These calculated values have been blurred a little, so none is exact

Crystal & Space group & System & Functional & Remark & Result \\
\hline
monoclinic ZrO2 & - & complex of a Sc atom occupying a Zr site and Si replacing a Zr atom & approximate HSE06 & some electrons of Sc_Zr–Si_Zr(-2) may be the host's own & location of ε(-1/-2) above the valence band edge 4.87 eV \\
wurtzite AlN & P63mc & C replacing a N atom next to S on the N site & approximate HSE06 & at or just beyond a band edge in HSE06 & position of the 0/-1 level above the VBM 5.89 eV \\
α-Al2O3 & - & vacant O site next to La occupying one Al site & approximate HSE06 & a lower state of La_Al–v_O(+3) may be missing & +3/+2 level, VBM-referenced 0.77 eV \\
bixbyite Y2O3 & - & vacancy-mediated N_O (V_O partner) [+1] & approximate r2SCAN & - & diffusion barrier (in all three dimensions) 1.22 eV \\
alpha-quartz SiO2 & P3221 & vacancy on the O sublattice with substitutional S on the O site as its nearest neighbour & approximate HSE06 & - & neutral-state association energy 0.44 eV \\
molybdenite (MoS2) & P63/mmc & one H atom in an interstitial position next to the W_Mo substitutional defect & approximate HSE06 & - & binding energy with pair and constituents neutral -0.23 eV \\
4H-SiC & - & Ca on interstitial sites, q = +2 & approximate HSE06 & - & kinetic barrier to long-range diffusion (within the (0 0 1) plane) 2.54 eV \\
beta-Ga2O3 & C2/m & Fe_Ga-Li_i pair & approximate HSE06 & - & binding energy evaluated at mid-gap -0.09 eV \\